Neural-network predictions:

Zr2Zn5Pt5Au12 in Pmmm
functional: ML-r²SCAN
plasma frequency: 4.14 eV

P-3m1 SnSe2(0001) on R-3m SmSI(0001)
functional: ML-r2SCAN+rVV10 with HSE06 band edges
remark: 4f levels left out
valence offset (film less substrate): 0.21 eV

Fe2ScTiO6 in R3
functional: ML-r2SCAN+U
hole mass: 18.5 m_e

In(101) on HfSi2(101) (C49 structure)
functional: ML-r2SCAN+rVV10
remark: this method failed a lab check
work of separation: 1.50 J/m²

Nb3Fe7Hg in Pm-3m, (210) surface
functional: ML-r²SCAN
work function: 4.15 eV

La2ScBTe2O12 in C2/c
functional: ML-r2SCAN+U
electronic permittivity: 3.72

Sr6Mg7H26 in Pc
functional: ML-r²SCAN
bulk modulus: 45.2 GPa

Ag (001)/SrO-terminated SrTiO3 (001) (cubic perovskite type)
functional: ML-r2SCAN+rVV10 with HSE06 band edges
electron barrier: 1.35 eV